Formula; Space group; Method; Direct absorption coefficient at 589 nm [per μm]
breathing pyrochlore LiInCr₄S₈; -; ML-r2SCAN shifted to the HSE06 gap; 0.5
TlSe₄O₆Br; P4₂/nmc; ML-r2SCAN+rVV10 shifted to the HSE06 gap; 0.0
Mn₂MoO₇; P1̄; ML-r2SCAN shifted to the HSE06 gap; 0.0
Mg(ClO₃)₂; P2₁; ML-r2SCAN+rVV10 shifted to the HSE06 gap; 0.0
ZnNiP₄O₁₂; P4̄3m; ML-r2SCAN+U shifted to the HSE06 gap; 0.0
Cr2Cd3Se4O21; P32; ML-r2SCAN+rVV10 shifted to the HSE06 gap; 0.0
C₁₀H₁₀AgN₃O₅; P1̄; ML-r2SCAN+rVV10 shifted to the HSE06 gap; 0.0
AgSe3I; R-3m; ML-r2SCAN+rVV10 shifted to the HSE06 gap; 0.4
Ti₂(CN₂)N₂; I23; ML-r2SCAN+rVV10 shifted to the HSE06 gap; 0.2
RbNaO; P4/nmm; ML-r2SCAN shifted to the HSE06 gap; 0.0
K2Zn2Be2Si3O11; Imma; ML-r2SCAN shifted to the HSE06 gap; 0.0
Li₂Tl₂GeTe₄; Fmm2; ML-r2SCAN+rVV10 shifted to the HSE06 gap; 14.4